Estimated by a model fitted to DFT

{"compound": "Fd-3m MgRh2O4(100) on I-42d CdSiAs2(101)", "method": "ML-estimated r²SCAN+rVV10", "work of separation per unit area [J/m2]": 1.5}
{"compound": "tetragonal Zr3GeO8(001)/orthorhombic Ca2Sn(100) interface", "method": "ML-estimated r²SCAN+rVV10", "work of separation per unit area [J/m2]": 1.2}
{"compound": "C15 YNi2(111)/fcc Cu(100) interface", "method": "ML-estimated r²SCAN+rVV10", "work of separation per unit area [J/m2]": 3.1}
{"compound": "Pt(111) on top of V-ended SrVO3(001)", "method": "ML-estimated r²SCAN+rVV10", "remark": "this method has passed no lab check, and failed one on pairs that react", "interface separation energy [J/m2]": 1.6}
{"compound": "CuZn(110) on TaSi2(10−11) (C40 structure)", "method": "ML-estimated r²SCAN+rVV10", "remark": "this method has passed no lab check, and failed one on pairs that react", "interface separation energy [J/m2]": 2.8}
{"compound": "R3m NiS(10-11) on P6/mmm ThIr5(11-21)", "method": "ML-estimated r²SCAN+rVV10", "work of separation per unit area [J/m2]": 2.9}
{"compound": "D03 Fe3Al(110)/rhombohedral Sr2NBr(10-14) interface", "method": "ML-estimated r²SCAN+rVV10", "remark": "this method failed a lab check: work of separation", "work of separation per unit area [J/m2]": 1.6}
{"compound": "Fm-3m Pd(111) on I-42m Ag2ZnSnS4(001)", "method": "ML-estimated r²SCAN+rVV10", "remark": "this method failed a lab check: work of separation", "work of separation per unit area [J/m2]": 1.4}
{"compound": "monoclinic Bi2In4S9(100)/rock-salt LiF(100) interface", "method": "ML-estimated r²SCAN+rVV10", "work of separation per unit area [J/m2]": 0.2}
{"compound": "body-centered tetragonal In(101)/hexagonal Pt2Ge(11-21) interface", "method": "ML-estimated r²SCAN+rVV10", "work of separation per unit area [J/m2]": 2.2}
{"compound": "cubic TmAu(111)/rhombohedral RbLaO2(0001) interface", "method": "ML-estimated r²SCAN+rVV10", "remark": "this method failed a lab check: work of separation", "work of separation per unit area [J/m2]": 0.4}
{"compound": "TiSi2(010) (Fddd)/trigonal SnS2(0001) interface", "method": "ML-estimated r²SCAN+rVV10", "remark": "this method failed a lab check: work of separation", "work of separation per unit area [J/m2]": 1.7}
{"compound": "tetragonal WB(001)/bcc Cs(100) interface", "method": "ML-estimated r²SCAN+rVV10", "work of separation per unit area [J/m2]": 0.9}
{"compound": "Cd(0001) on top of PbF2(111)", "method": "ML-estimated r²SCAN+rVV10", "remark": "this method failed a lab check: a work of adhesion's change between two substrates", "interface separation energy [J/m2]": 0.4}
{"compound": "hexagonal Ti2AlC(0001)/α-V3S(101) interface", "method": "ML-estimated r²SCAN+rVV10", "work of separation per unit area [J/m2]": 3.8}
{"compound": "Pm-3m TiIr3(100) on Fm-3m HfB12(111)", "method": "ML-estimated r²SCAN+rVV10", "work of separation per unit area [J/m2]": 6}
{"compound": "Au(001) on top of TiB(101)", "method": "ML-estimated r²SCAN+rVV10", "remark": "this method has passed no lab check, and failed one on pairs that react", "interface separation energy [J/m2]": 3.1}
{"compound": "cubic Pd3Sn(110)/monoclinic ZrTe3(10-1) interface", "method": "ML-estimated r²SCAN+rVV10", "work of separation per unit area [J/m2]": 2}
{"compound": "cubic GaAs(100)/antifluorite K2Te(110) interface", "method": "ML-estimated r²SCAN+rVV10", "work of separation per unit area [J/m2]": 0.7}
{"compound": "cubic Rb2Se(111)/trigonal GaPO4(10-12) interface", "method": "ML-estimated r²SCAN+rVV10", "work of separation per unit area [J/m2]": 0.7}
{"compound": "orthorhombic Ti9Se2(010)/TaN(10-10) (P-62m) interface", "method": "ML-estimated r²SCAN+rVV10", "work of separation per unit area [J/m2]": 3.4}
{"compound": "cubic Sr3SnO(100)/β-TeO3(01-12) interface", "method": "ML-estimated r²SCAN+rVV10", "remark": "this method failed a lab check: work of separation", "work of separation per unit area [J/m2]": 5.2}
{"compound": "orthorhombic W2C(111)/orthorhombic ScGe(001) interface", "method": "ML-estimated r²SCAN+rVV10", "work of separation per unit area [J/m2]": 3.3}
{"compound": "Al(001) on top of KCl(110)", "method": "ML-estimated r²SCAN+rVV10", "remark": "this method failed a lab check: a work of adhesion's change between two substrates", "interface separation energy [J/m2]": 0.3}